Machine-learning estimates, not calculations

| formula | space group | system | method | migration barrier [eV] |
|---|---|---|---|---|
| TaN | P-6m2 | Sn migration by the vacancy mechanism, WC-type, on N's site, paired with a vacancy of N | surrogate DFT (r2SCAN) | 5.33 |
| diamond-cubic Si | - | diffusion of Si-site Au via Si vacancies, -1 charge state | surrogate DFT (r2SCAN) | 1.53 |